Predictions of a model fitted to DFT for real and hypothetical materials (not calculations)

* MgSe(100) contacted by AuSn4(001): ML-r2SCAN+rVV10 with HSE06 band edges (remark: this method failed a lab check) electron barrier 1.07 eV
* AgIn5Se8(001) on HgCdTe2(001) [zincblende (100)]: ML-r2SCAN+rVV10 with HSE06 band edges valence offset (film less substrate) -0.98 eV
* Mo host with N solute at T = 500 K: ML-DFT-r2SCAN free energy of segregation to grain boundaries -2.19 eV
* LaAsS [Pnma], As vacancy, in the growth that favours it most: ML-r2SCAN+rVV10 with HSE06 band edges (remark: further charges may be stable) formation energy with Fermi level in mid gap 1.06 eV
* ML PtSe2/In(101): ML-r2SCAN+rVV10 with HSE06 band edges (remark: this method failed a lab check) electron barrier 0.62 eV
* amorphous In-Zn-Si-O (cation ratio In:Zn:Si = 52:33:15): ML-r2SCAN+rVV10 (remark: a learned potential made the glass) formation energy -1.93 eV/atom
* ML PtTe2/ZrTe2: ML-r2SCAN+rVV10 with HSE06 band edges (remark: this method failed a lab check) electron barrier 0.88 eV
* Sr in Ti at 600 K: ML-DFT-r2SCAN free energy of segregation to grain boundaries -0.49 eV
* (100) orthorhombic AlPt2Ca3 surface [Pnma]: ML-RPBE adsorption energy of N by RPBE -0.40 eV
* Pm-3m NbO(100) on Fm-3m MgO(100), fit 2: ML-r2SCAN+rVV10 with HSE06 band edges (remark: this method failed a lab check) electron barrier 2.25 eV
* amorphous Fe40Y26Co19Si15 oxide: ML-r2SCAN+rVV10 (remark: a learned potential made the glass) density 4.81 g/cm³
* monoclinic In2Ba3P4 [C2/c], Hf_In center, under the most favorable growth conditions for the defect: ML-r2SCAN+rVV10 with HSE06 band edges (remark: further charges may be stable) formation energy with Fermi level in mid gap 0.92 eV
* rhombohedral Ni3Rh2Se3 [R-3]: ML-r2SCAN+rVV10 shear modulus 53 GPa
* rhombohedral HfMg4S6 [R-3c], Mg diffusion via vacancies, ion charge: 2, path: the easiest: ML-r2SCAN on a learned potential's paths migration barrier 0.83 eV
* amorphous Ta-Ti-Bi-Hf-O (cation ratio Ta:Ti:Bi:Hf = 40:24:19:17): ML-r2SCAN with HSE06's shift (remark: a learned potential made the glass; this method failed a lab check) predicted Tauc gap 4.15 eV
* monoclinic BaLiB3S6 [Cc]: ML-DFT-r2SCAN static dielectric constant 7.0
* tetragonal Ga20Cr11K [P4mm]: ML-r2SCAN+rVV10 shear modulus 49 GPa
* MgIn5Sn4 [P4/mmm]: ML-DFT-r2SCAN formation energy 0.08 eV/atom
* Au(111) on Ta(100), coincidence cell 2: ML-r2SCAN+rVV10 (remark: this method failed a lab check) work of separation 3.97 J/m²
* LaRh2/Si(001) metal-semiconductor junction, with interfacial Ge: ML-DFT-r2SCAN interface energy -0.70 J/m²
* orthorhombic Ir3AlTe6 [Imm2]: ML-r2SCAN+rVV10 bulk modulus 95 GPa
* Cu2GeS3(010) contacted by MoC(10-11): ML-r2SCAN+rVV10 with HSE06 band edges (remark: this method failed a lab check) electron barrier 0.46 eV
* monoclinic Mg5Rb6Cs4Br20 [P21]: ML-DFT-HSE06 predicted band gap 5.04 eV
* rhombohedral CrMn3O6 [R-3], V_Mn center, under the most favorable growth conditions for the defect: ML-r2SCAN with HSE06 band edges (remark: further charges may be stable) formation energy with Fermi level in mid gap 1.88 eV